All values below are estimates from a machine-learned model of what the named method would give, not calculations or measurements. Some random noise has been added.

The predicted relaxed interfacial work of separation for the Pt (111)/SrMoO4 (001) junction incorporating 4.6 Ti atoms per square nanometre (remark: not checked against measurements), using ML-r2SCAN, is 1.2 J m⁻².
With ML-HSE06, the interstitial trapping energy (energy before capture minus energy after, neutral charge states throughout) for the complex formed when one C atom in an interstitial position joins a vacancy whose nearest neighbours include four S in diamond cubic silicon (#227) is about 0.3 eV.
Our ML-HSE06 estimate of the binding energy (neutral defects, positive means attraction) for the Li-Cr pair (Li_i–Cr_i) in zinc-blende SiGe (F-43m, cubic, ordered alloy phase) is 1.0 eV.
Using ML-r2SCAN, we find that the segregation energy (energy change on moving the dopant from inside the semiconductor to its most stable interface site) for an interstitial H atom at an interface site in the Yb3Si5 (AlB2 type with ordered vacancies)/SiGe (001) stack (remark: an idealized interface) is -1.4 eV.
[ML-HSE06] The E_b for neutral pair from neutral constituents (energy cost of separating the pair) for a Re-for-Si substitution neighboring a Ta-for-Si substitution in hafnon (HfSiO4) is 4.2 eV.
For a Ca_{N}-Ta_{Si} pair in sinoite (disilicon dinitride oxide), we find the ML-HSE06 binding energy Eb (positive means attraction) for neutral pair from neutral constituents to be about 4.0 eV.
Density functional theory with ML-HSE06 puts the binding energy (neutral defects, positive = bound) for a bromine-for-oxygen substitution next to a chromium interstitial defect in ZrSiO4 (zirconium orthosilicate) (I41/amd, No. 141) at -0.6 eV.
Note on a pair made of Nb in an interstitial position and Cr in an interstitial position in InGaZnO4 (IGZO) (P2/m, #10, alloy in an ordered configuration): binding energy (positive = bound) for neutral pair from neutral constituents with ML-HSE06 is 1.0 eV.
Applied to NbN (rock salt) on Si (001) with Sn on a host lattice site at the interface (remark: an idealized interface), ML-r2SCAN gives the segregation energy per dopant atom as -0.03 eV.
Our ML-r2SCAN estimate of the interface segregation energy for one N atom in place of a host Ge atom in the interfacial region of Lu3Si5/Ge (001) (remark: an idealized interface) is about -3.9 eV.
Method: ML-HSE06; property: binding energy; structure: a defect pair in single-layer MoS2 with a single Br atom replacing S next to a single Sb atom replacing S (remark: all defects neutral); value: 1.3 eV.
Within the ML-HSE06 approximation, the binding energy Eb for neutral pair from neutral constituents (> 0 is attractive) for the Pd-Ba pair (Pd_i–Ba_Ga) in zincblende gallium antimonide (F-43m) takes the value 1.58 eV.
The short answer is that the ML-r2SCAN interfacial segregation energy (energy at the preferred interface site, taking the semiconductor interior as zero) for a substitutional C atom at the Yb (fcc)/Si (001) interface (remark: an idealized interface) is 0.0 eV.
The association energy (positive = bound) for neutral defects obtained with ML-HSE06 for the Li_i-Li_i associate in diamond cubic Si is 1.0 eV.
Within ML-HSE06, the binding energy E_b for neutral defects (positive = bound) for the Ni–Ag complex (Ni_i–Ag_Si) in zinc-blende SiGe (ordered alloy phase) comes to about 1.51 eV.
Method: ML-r2SCAN; property: dopant segregation energy (positive if the dopant prefers the semiconductor interior to every interface site); structure: substitutional As sitting between the Be5Au film and the Si (001) surface (remark: an idealized interface); value: -0.77 eV.
